Machine-learning estimates, not calculations

4H-carborundum, $\mathrm{P_{Si}}$-$\mathrm{Ag_{C}}$
functional: estimated hybrid DFT (HSE06)
remark: shallow levels aren't counted
transition level above valence band (+1/0): 0.94 eV

hafnium dioxide (Pca2$_1$), $\mathrm{Se_{O}}$-$\mathrm{N_{O}}$
functional: ML-predicted hybrid DFT (HSE06)
binding energy (positive if they attract) (between neutral defects): 0.43 eV

sapphire (aluminium oxide), $\mathrm{Sn_{Al}}$-$\mathrm{Ca_{Al}}$
functional: ML-predicted hybrid DFT (HSE06)
binding energy (positive if they attract) (between neutral defects): 5.57 eV

wurtzite gallium(III) nitride, $\mathrm{Ti_{Ga}}$-$\mathrm{La_{Ga}}$
functional: ML-estimated hybrid DFT (HSE06)
remark: shallow levels aren't counted
transition level above valence band (+1/0): 2.93 eV

monoclinic gallia, $\mathrm{Li_{Ga}}$-$\mathrm{As_{O}}$
functional: surrogate hybrid DFT (HSE06)
remark: shallow levels aren't counted
transition level above valence band (+5/+4): 1.3 eV

indium gallium zinc oxide (P2/m), $\mathrm{Sc_{Ga}}$-$\mathrm{Na_{Ga}}$, compositionally ordered alloy
functional: ML-hybrid DFT (HSE06)
binding energy (positive if they attract) (Fermi level at mid-gap): 0.02 eV

baddeleyite (zirconium oxide), $\mathrm{C_{i}}$-$\mathrm{F_{O}}$
functional: ML-hybrid DFT (HSE06)
remark: shallow levels aren't counted
transition level above valence band (+1/-1): 3.3 eV

wurtzite AlN (P63mc), Nb on Al's site next to Re on Al's site
functional: ML-predicted hybrid DFT (HSE06)
remark: shallow levels aren't counted
transition level above valence band (+3/+2): 1.99 eV